Surrogate-model predictions

Within ML-estimated r2SCAN+rVV10, lutetium pyrosilicate (010) covered by rhombohedral indium monoselenide (0001) is found to have a W_sep of 0.44 J m-2. dicalcium germanide (001) covered by CaGeN2 (110) was studied in ML-estimated r2SCAN+rVV10, where its W_sep equals 1.32 J m-2. Within ML-estimated r2SCAN+rVV10, strontium (111) deposited on β-gallia-structured alumina (100) (remark: this method failed a lab check: a work of adhesion's change between two substrates) is found to have a W_sep of 0.42 J m-2. ruthenium (0001) deposited on titanium nitride (001) was studied in ML-estimated r2SCAN+rVV10 (remark: this method has passed no lab check, and failed one on pairs that react), where its W_sep equals 2.77 J m-2. Ba2ZnSb2 (010) covered by FeCo (110) was studied in ML-estimated r2SCAN+rVV10 (remark: this method failed a lab check: work of separation), where its W_sep equals 1.45 J m-2. Fm-3m SrO(100) on F-43m VFeSb(100) was studied in ML-estimated r2SCAN+rVV10, where its W_sep equals 1.21 J m-2. Within ML-estimated r2SCAN+rVV10, Ag3Sn (100) covered by Ru5Si3 (010) is found to have a W_sep of 2.47 J m-2. indium fluoride (11-20) covered by thorium monophosphide (100) was studied in ML-estimated r2SCAN+rVV10 (remark: this method failed a lab check: work of separation), where its W_sep equals 2.11 J m-2. Within ML-estimated r2SCAN+rVV10, LaAsTe (001) covered by NbRh3 (100) (remark: this method failed a lab check: work of separation) is found to have a W_sep of 2.16 J m-2. Within ML-estimated r2SCAN+rVV10, lanthanum tristannide (111) covered by thorium (100) is found to have a W_sep of 2.14 J m-2. Within ML-estimated r2SCAN+rVV10, YbIn (110) covered by niobium (110) is found to have a W_sep of 2.77 J m-2. Within ML-estimated r2SCAN+rVV10, V3Sb (111) covered by magnesium diboride (10-10) is found to have a W_sep of 6.13 J m-2. gallium phosphide (111)B covered by beryllium (0001) was studied in ML-estimated r2SCAN+rVV10 (remark: this method failed a lab check: work of separation), where its W_sep equals 1.44 J m-2. zirconium silicon selenide (001) covered by Ir4Si5 (001) was studied in ML-estimated r2SCAN+rVV10, where its W_sep equals 0.83 J m-2. Within ML-estimated r2SCAN+rVV10, CoGa (110) covered by Ta3Al2C (110) is found to have a W_sep of 3.68 J m-2. Within ML-estimated r2SCAN+rVV10, P63/mmc Nd(0001) on Fd-3m SrPd2(111) is found to have a W_sep of 1.92 J m-2. P-31m Ta2N(10-10) on P42/mnm SnO2(100) was studied in ML-estimated r2SCAN+rVV10 (remark: this method failed a lab check: work of separation), where its W_sep equals 3.58 J m-2. titanium aluminide (101) deposited on C-terminated ditungsten carbide (110) was studied in ML-estimated r2SCAN+rVV10 (remark: this method has passed no lab check, and failed one on pairs that react), where its W_sep equals 3.69 J m-2. Within ML-estimated r2SCAN+rVV10, palladium (111) deposited on titanium monosilicide (110) (remark: this method has passed no lab check, and failed one on pairs that react) is found to have a W_sep of 3.94 J m-2. Within ML-estimated r2SCAN+rVV10, I41md TaAs(001) on Fm-3m SrF2(111) (remark: this method failed a lab check: work of separation) is found to have a W_sep of 0.38 J m-2. yttrium tetraboride (100) covered by cadmium (0001) was studied in ML-estimated r2SCAN+rVV10, where its W_sep equals 1.72 J m-2. Within ML-estimated r2SCAN+rVV10, Fm-3m Ni(110) on F-43m ZnTe(110) (remark: this method failed a lab check: work of separation) is found to have a W_sep of 2.23 J m-2. Within ML-estimated r2SCAN+rVV10, ditungsten boride (101) covered by dysprosium (10-11) is found to have a W_sep of 3.8 J m-2. Within ML-estimated r2SCAN+rVV10, Os(0001) on CoSi2(111) (fluorite structure) (remark: this method has passed no lab check, and failed one on pairs that react) is found to have a W_sep of 4.49 J m-2. germanium (111) covered by hafnium diboride (11-20) was studied in ML-estimated r2SCAN+rVV10 (remark: this method failed a lab check: work of separation), where its W_sep equals 2.81 J m-2. Ti2Se (110) covered by copper (100) was studied in ML-estimated r2SCAN+rVV10, where its W_sep equals 2.8 J m-2. Within ML-estimated r2SCAN+rVV10, InGaN2 (010) [wurtzite (10-10)] covered by triclinic HZO (001) [baddeleyite (001)] is found to have a W_sep of 1.74 J m-2. Zr5Te4 (100) covered by lutetium (0001) was studied in ML-estimated r2SCAN+rVV10, where its W_sep equals 1.44 J m-2. Within ML-estimated r2SCAN+rVV10, neodymium oxybromide (001) covered by CoPt (001) (remark: this method failed a lab check: work of separation) is found to have a W_sep of 0.6 J m-2. Within ML-estimated r2SCAN+rVV10, nickel ditelluride (0001) covered by LaPb3 (111) is found to have a W_sep of 0.94 J m-2. lithium sulfide (111) covered by gallium arsenide (111)B was studied in ML-estimated r2SCAN+rVV10, where its W_sep equals 0.78 J m-2. terbium (10-10) covered by Y2BiO2 (001) was studied in ML-estimated r2SCAN+rVV10, where its W_sep equals 2.55 J m-2.